Machine-learning estimates, not calculations

With surrogate r2SCAN, we obtain for mobile interstitial Si with charge 0 in Ga2O3 (C2/m) (β-phase) a migration barrier of 0.64 eV.

With ML-r2SCAN, we obtain for the -3 state of substitutional K on the C sublattice diffusing with a C vacancy in SiC (P63mc) (4H) an activation energy for migration of 4.04 eV.

With estimated r2SCAN, we obtain for migration of interstitial nitrogen in InP (F-43m) (zinc-blende, charge -1) a migration barrier of 1.55 eV.

Calculations on the +6 state of W_i in InGaAs2 (ordered zinc-blende) with ML-r2SCAN yield a long-range migration barrier of 2.07 eV.

With surrogate r2SCAN, we obtain for interstitially diffusing Ga in the +3 charge state in LiTaO3 (rhombohedral) an activation energy for migration of 1.98 eV.

With ML-predicted HSE06, we obtain for interstitially diffusing P in charge state 0 in CdTe (F-43m) (zinc-blende) a migration barrier of 0.61 eV.

With ML-HSE06, we obtain for Ta(Si) diffusing via V(Si), q = -2 in silicon a rate-limiting migration barrier of 2 eV.

With surrogate HSE06, we obtain for Cu atom at an interstitial site in charge state +2 in zinc-blende GaAs a migration energy of 0.52 eV.

Calculations on Br in interstitial configuration [-1] in zinc-blende ZnTe with ML-HSE06 yield an activation energy for migration of 0.93 eV.

Calculations on vacancy-assisted Ag on Zr sites (with V_Zr) in charge state -6 in monoclinic ZrO2 with ML-estimated r2SCAN yield a migration barrier of 2.42 eV.

With ML-estimated HSE06, we obtain for interstitial Al atoms in the -1 charge state in ZnSe (zinc-blende) a rate-limiting migration barrier of 0.96 eV.

Calculations on Nb(i) in charge state +1 in bixbyite Y2O3 with ML-HSE06 yield a migration barrier of 2.07 eV.

With ML-r2SCAN, we obtain for niobium migration by the interstitial mechanism in ZnS (F-43m) (zinc-blende, charge 0) a migration energy of 1.1 eV.

Calculations on mobile interstitial Fe carrying total charge 0 in SnO (tetragonal) with ML-r2SCAN yield a migration barrier of 0.63 eV.

With ML-estimated r2SCAN, we obtain for diffusing As interstitials in the +1 charge state in GaP (zinc-blende) a migration enthalpy of 0.6 eV.

Calculations on Ni on interstitial sites, q = +4 in In2O3 (bixbyite) with ML-r2SCAN yield a migration barrier of 1.52 eV.